SnPd₂Sm₂ (P4/nmm, No. 129); ML-r2SCAN; plasmonic figure of merit −ε′/ε″ at 633 nm 0.03